Crystal; Space group; System; Functional; Remark; Acceptor ionization energy (-/0) [eV]
Cs2TeS4; C2/m; Te vacancy; ML-HSE; further charges may be stable; 1.3
Zn(NH3)CO3; Pna2_1, #33; substitutional lithium impurity at the zinc site; ML-HSE; further charges may be stable; 1.1
AgCuHgSiSe4; I-4, #82; substitutional nitrogen impurity at the selenium site; ML-HSE; further charges may be stable; 0.1
SbAsS3; P6_3, #173; substitutional chlorine impurity at the sulfur site; ML-DD-RSH-CAM; further charges may be stable; 1.9
scandium fluoride; Pm-3m, #221; substitutional manganese impurity at the scandium site; ML-r²SCAN with HSE06 band edges; further charges may be stable; 5.3
copper zinc silicon selenide; Pmn2_1, #31; missing copper atom; ML-DD-RSH-CAM; further charges may be stable; 0.1
zinc antimonate; P-31m, #162; substitutional magnesium impurity at the zinc site; ML-r²SCAN; further charges may be stable; 4.0
ordered Hg0.25Cd0.75Te; Aea2, #41; missing tellurium atom; ML-r²SCAN with HSE06 band edges; further charges may be stable; 1.1
InNbO4; P2/c; Mn on In's site; ML-r²SCAN with HSE06 band edges; further charges may be stable; 3.0
cubic diamond (carbon); -; boron on a lattice site; ML-HSE; further charges may be stable; 0.5
Ge3O4; P4_2/mbc, #135; substitutional nitrogen impurity at the oxygen site; ML-r²SCAN with HSE06 band edges; further charges may be stable; 0.7
iron(III) oxide; Ia-3, #206; substitutional silicon impurity at the iron site; ML-PBE0; further charges may be stable; 3.4